Within ML-r2SCAN meta-GGA, Nb2Y (P-3m1) is found to have a mean linear thermal expansion at 300 K of 7.8 ppm/K. Within ML-r2SCAN meta-GGA, crystalline VTcC2 on an amorphous silica substrate (remark: a learned potential made the glass) is found to have a unrelaxed work of separation of 0.45 J/m². Within ML-r²SCAN+rVV10, P-3m1 SrZn2As2(0001) on P-3m1 Ge2Sb2Te5(0001) (remark: this method failed a lab check) is found to have a work of separation of 0.45 J/m². Within ML-r2SCAN meta-GGA, the (0001) facet of AlLaSe2 (P6_3/mmc) is found to have an ionization energy of 4.75 eV. crystalline WTl on amorphous ZrO2 with 7 O/nm² between them was studied in ML-r2SCAN meta-GGA (remark: a learned potential made the glass; this method failed a lab check), where its effective work function equals 4.61 eV. Within ML-r²SCAN+rVV10, zinc hexafluorostannate (01-12) with a gallium arsenide (110) overlayer (remark: this method failed a lab check) is found to have a work of separation of 0.39 J/m². Fe2Co3Ni2Ru (I4/mmm) was studied in ML-r2SCAN meta-GGA, where its formation energy equals -0.02 eV per atom. the tungsten mononitride (10-10)/magnesium antimonate (001) interface was studied in ML-r²SCAN+rVV10 with HSE06 band edges (remark: this method failed a lab check), where its electron barrier equals 0.38 eV.